Compound; Space group; Functional; States at the Fermi level [per eV per atom]
cubic TiRu3; Pm-3m; ML-r²SCAN; 1.17
hexagonal Pr4MnCrNi6; P63/mmc; ML-r²SCAN; 0.658
orthorhombic Sc2Ni3; Immm; ML-r²SCAN; 0.80
tetragonal Ba2MgTaSi3O9; I4/mmm; ML-r²SCAN; 0.093
YGaCu4Si8Bi4W2; Cmmm; ML-r²SCAN; 0.265
hexagonal Se6PdGa2; P-62m; ML-r²SCAN; 0.306
AuSb3; R-3m; ML-r2SCAN+rVV10; 0.463
tetragonal La2BiPd3Sb4; P-4m2; ML-r²SCAN; 0.360
tetragonal La2Pd3CuGa4; P-4m2; ML-r²SCAN; 0.672
orthorhombic Y3Sc2Ga2; Cmmm; ML-r²SCAN; 0.72
monoclinic Sc2CrSi2; C2/m; ML-r²SCAN; 0.461
orthorhombic Mg2Hf3Sn2; P212121; ML-r²SCAN; 0.507
hexagonal Sr3Ni2PtGa3; P-62m; ML-r²SCAN; 0.580
monoclinic Na3Ga4AgPd; C2/m; ML-r²SCAN; 0.296
hexagonal In3Ta3Sn; P63/m; ML-r²SCAN; 0.514
orthorhombic Co4Zn5; Imma; ML-r²SCAN; 0.373
rhombohedral Ni3Cd2As; R-3m; ML-r²SCAN; 0.539
orthorhombic Zr2TaC2; Pmmn; ML-r²SCAN; 0.343
monoclinic Pd3IrTe; C2/m; ML-r²SCAN; 0.663
orthorhombic TiCr3Co4; Pmmm; ML-r²SCAN; 0.624
trigonal Ba3Ni10PdN5; P3m1; ML-r²SCAN; 0.511
tetragonal Ba6InAs2Ir15; I4/mmm; ML-r2SCAN+rVV10; 0.662
tetragonal Fe2Rh3Ge; P4/mmm; ML-r²SCAN; 0.436
MgRh3Nb2; P6/mmm; ML-r²SCAN; 0.81
rhombohedral BaLa2Ag2Sn2; R-3m; ML-r²SCAN; 0.087
CrCu5; C2/m; ML-r²SCAN; 0.313
monoclinic HfNbNi2; C2/m; ML-r²SCAN; 0.706
HfSiIrAs; Pmmm; ML-r²SCAN; 0.351
hexagonal Zr5AgZn3; P63/mcm; ML-r²SCAN; 0.78
rhombohedral La10Y2NiSn3Ir2; R3m; ML-r²SCAN; 0.84
Y3AuGe3; Imm2; ML-r²SCAN; 0.448
La6Ge2As3S; C2/m; ML-r2SCAN+rVV10; 0.456